Estimated by a model fitted to DFT

A zirconium–calcium defect pair (Zr_Ga–Ca_Ga) in gallium nitride was studied in ML-estimated hybrid DFT (HSE06) (remark: shallow levels aren't counted), where its transition level ε(+/0) measured down from the CBM equals 3.05 eV.
A sodium–vacancy defect pair (Na_i–Va_P) in indium phosphide was studied in ML-estimated hybrid DFT (HSE06) (remark: shallow levels aren't counted), where its transition level ε(2+/0) measured down from the CBM equals 0.55 eV.
Vacancy-assisted diffusion of substitutional hafnium on zinc sites in zinc selenide (q=-2) was studied in ML-estimated DFT (r2SCAN), where its migration barrier equals 1.68 eV.
Ru_i diffusion in ordered zinc-blende SiGe [No. 216] (q=+1) was studied in ML-DFT (r2SCAN), where its migration barrier equals 0.88 eV.